Neural-network predictions for possibly hypothetical materials (not simulated directly).

ML-r2SCAN+rVV10 gives La4Sc2S3O6 (P-3m1) a shear modulus of 57 GPa.
ML-r2SCAN+rVV10 with HSE06 band edges gives orthorhombic AlGaN2(100) [wurtzite (11-20)] on a pyrochlore Ca2Ta2O7(100) substrate a valence offset (film less substrate) of -0.58 eV.
ML-r2SCAN+rVV10 gives CsMnO (Cmcm) a formation energy of -1.37 eV/atom.
ML-r2SCAN predicts that HoCrS3 (Pnma) has a mean electron effective mass of 0.69 m_e.
ML-r2SCAN+rVV10 gives S0.75In0.16Zr0.09 glass (remark: a learned potential made the glass) a density of 3.41 g/cm³.
ML-r2SCAN predicts that a neutral vacancy on the lithium sublattice (V_{Li}) in LiHS2O7 (P21/c) (Li-rich) has a formation energy of 6.51 eV.
ML-r2SCAN predicts that ScMgInGa (Pmmm) has a plasma frequency of 5.24 eV.
ML-r2SCAN gives Li2SiF6 (P42/mnm) a formation energy of -3.40 eV/atom.
ML-r2SCAN+rVV10 predicts that Cd2Si3Se7S (P1) has a mean lattice thermal conductivity with one isotope of each element at 300 K by the Boltzmann equation in r2SCAN of 2.40 W/(m K).
ML-r2SCAN predicts that CaTi4(AsO4)6 (R-3) has an electronic permittivity of 3.72.
ML-r2SCAN+rVV10 with HSE06 band edges gives the tetragonal MnGa(110)/monoclinic TiS3(001) contact (remark: this method failed a lab check) an electron barrier of 0.19 eV.
ML-HSE06 predicts that YMg3Ge2C4N11 (P-1) (remark: without LO-TO splitting) has a highest zone-center phonon frequency of 2162 cm-1.
ML-HSE06 gives silver incorporated on the antimony sublattice (Ag_{Sb}) in DyPtSb (F-43m) (remark: further charges may be stable; 4f levels left out) a transition level above valence band (0/-1) of 0.05 eV.
ML-HSE06 predicts that AgNiCoO4 (P21) has an electronic permittivity of 8.4.
ML-r2SCAN gives Ti5MoIr6 (Immm) a shear modulus of 117 GPa.
ML-HSE06 gives the SrB2Te4 (120) surface (P21/c) (from the bulk band edges) an ionization energy of 4.95 eV.